# ML estimates for materials that may not exist (not first-principles results)

We ran ML-r²SCAN+rVV10 with HSE06 band edges on V(110) on Sr-terminated orthorhombic perovskite-structured SrZrO3(010) and found that its electron barrier is 0.80 eV.
When NiAl(110) on Sr-terminated orthorhombic perovskite-structured SrHfO3(010) is calculated with ML-r²SCAN+rVV10 with HSE06 band edges, the electron barrier is 2.05 eV.
We ran ML-r²SCAN+rVV10 with HSE06 band edges on RuAl(110) on Hf-terminated orthorhombic perovskite-structured SrHfO3(101) and found that its electron barrier is 2.67 eV.
When TiN(001) on rock salt-structured KBr(001) is calculated with ML-r²SCAN+rVV10 with HSE06 band edges, the electron barrier is 1.36 eV.
We ran ML-r²SCAN+rVV10 with HSE06 band edges on Au(111) on rhombohedral oxyfluoride-structured YOF(0001) and found that its electron barrier is 4.05 eV.
When Tl(0001) on wurtzite-structured ZnO(11−20) is calculated with ML-r²SCAN+rVV10 with HSE06 band edges, the electron barrier is -0.07 eV.
We ran ML-r²SCAN+rVV10 with HSE06 band edges on Mo(110) on SiC(110) (zinc blende type) and found that its electron barrier is 0.55 eV.
When RuAl(110) on bixbyite-structured Sc2O3(110) is calculated with ML-r²SCAN+rVV10 with HSE06 band edges, the electron barrier is 2.23 eV.